# Output of a DFT surrogate (not simulated directly)

When triclinic Fe₄VS₂Br₇ in P1̄ is calculated with ML-HSEsol, the static dielectric constant is 7.4.

We ran ML-r2SCAN on largely disordered molybdenum on a-ZrO₂ (remark: a learned potential made the glass) and found that its unrelaxed W_sep is 2.67 J/m^2.

When a native O interstitial (Oᵢ) in whewellite (CaC₂O₄·H₂O) is calculated with ML-r2SCAN with HSE06 band edges (remark: further charges may be stable), the (0/1-) defect level above the top of the valence band is 3.05 eV.

When a film of antimony(0001) on FeSi-structured rhodium silicide (001) is calculated with ML-r2SCAN+rVV10 (remark: this method failed a lab check), the separation work is 0.97 J/m^2.

When MgMnSbO6 in P-31c is calculated with ML-HSE06, the predicted Eg is 0.00 eV.

When the aluminum phosphide/aluminum antimonide interface (substrate: In₀.₅Al₀.₅As(001)) is calculated with ML-HSE06 + SOC (remark: this method failed a lab check), the conduction-band offset (AlSb minus AlP) is 0.64 eV.

When trigonal NiZnMg₂Se₄ in P3̄ is calculated with ML-r2SCAN+rVV10, the shear elastic modulus is 30.2 GPa.

When a (221)-oriented orthorhombic Rh₂Mg₂B surface in Cmmm is calculated with ML-r2SCAN, the vacuum work function is 4.21 eV.

We ran ML-r2SCAN on a (110)-oriented cubic Pt₃YO₄ surface in Pm3̄n and found that its specific surface energy is 1.07 J/m^2.

We ran ML-r2SCAN on monoclinic RuSnY₄La₄N₄ in Cc and found that its enthalpy of formation is -1.20 eV per atom.

When ZrB12 on GaN(000-1) is calculated with ML-r2SCAN with HSE06 band edges (remark: this method failed a lab check), the n-type SBH is -0.07 eV.

When I41/amd Sn(110) on P-3m1 SrMg2N2(10-11), fit 2 is calculated with ML-r2SCAN+rVV10 with HSE06 band edges (remark: this method failed a lab check), the n-type SBH is 1.86 eV.

When the germanium/In₀.₂₅Al₀.₇₅As₀.₈₇₅Sb₀.₁₂₅ interface (substrate: InP(001)) is calculated with ML-HSE06 + SOC (remark: this method failed a lab check), the conduction-band offset (In₀.₂₅Al₀.₇₅As₀.₈₇₅Sb₀.₁₂₅ minus Ge) is 0.61 eV.

We ran ML-r2SCAN+rVV10 with HSE06 band edges on a cubic gold(111) contact on rhombohedral NaTmS₂(101̄4) (remark: this method failed a lab check; 4f levels left out) and found that its n-type SBH is 1.33 eV.

We ran ML-r2SCAN on the (2-1-16) surface of Rb6PaO6 in R-3 and found that its vacuum work function is 2.92 eV.

When amorphous Ni87Si13 oxynitride with 20% N is calculated with ML-r2SCAN+rVV10 (remark: a learned potential made the glass), the mass per unit volume is 5.16 g cm⁻³.

When monoclinic La₂UK₃S₆ in C2/m is calculated with ML-HSE06, the predicted Eg is 1.19 eV.

We ran ML-r2SCAN on Ti6Re5Sn in Immm and found that its shear elastic modulus is 83 GPa.

We ran ML-r2SCAN with hybrid band edges on amorphous Sc0.6Al0.4O0.91N0.39 on monolayer MoTe2 (remark: a learned potential made the glass; this method failed a lab check) and found that its conduction-band offset (Sc₀.₆Al₀.₄O₀.₉₁N₀.₃₉ minus MoTe₂) is 1.89 eV.

When tetragonal Fe₂V₂C in P4/nmm is calculated with ML-r2SCAN, the enthalpy of formation is -0.22 eV per atom.

We ran ML-r2SCAN on tetragonal Ga₈Mg in I4/mmm and found that its compression modulus is 58 GPa.

When a dilute solid solution of molybdenum in fcc Rh is calculated with ML-r2SCAN, the solution energy relative to the elemental solute is -1.04 eV.

When amorphous Al53Si32Sc10Mg5 oxide is calculated with an ML model of a learned potential, the density (d) is 2.74 g cm⁻³.

When a (100)-oriented monoclinic O₆N₄ surface in P2₁/c is calculated with ML-r2SCAN+rVV10, the specific surface energy is 0.14 J/m^2.

We ran ML-r2SCAN+rVV10 with HSE06 band edges on a hexagonal hafnium(0001) contact on tetragonal Ba₄As₂O(001) (remark: this method failed a lab check) and found that its n-type SBH is -0.14 eV.

When orthorhombic CrRhK₂F₈ in Cmmm is calculated with ML-r2SCAN+U, the enthalpy of formation is -2.68 eV per atom.

When orthorhombic Ga₄Ag₂Mg in Imm2 is calculated with ML-r2SCAN, the shear elastic modulus is 19.4 GPa.

We ran ML-r2SCAN on Hf3MnW4 in F-43m and found that its shear elastic modulus is 73 GPa.

We ran ML-r2SCAN on orthorhombic Tc₂Al₉Mg₃Li₁₁H₄₈ in Pca2₁ and found that its enthalpy of formation is -0.26 eV per atom.

When a-As₂₃S₅₀Sb₁₉Te₈ is calculated with ML-r2SCAN with HSE06's shift (remark: a learned potential made the glass; this method failed a lab check), the predicted E_Tauc is 1.51 eV.

We ran ML-r2SCAN+rVV10 with HSE06 band edges on a tetragonal Cu₂HgSiTe₄(001)/tetragonal CuBS₂(101) junction and found that its valence-band offset (Cu₂HgSiTe₄ minus CuBS₂) is 0.58 eV.

We ran ML-r2SCAN on Co₅₃Hf₃₃Lu₁₄ metallic glass (remark: a learned potential made the glass; the modulus is about 15% above a fully relaxed glass's) and found that its Young's modulus is 99 GPa.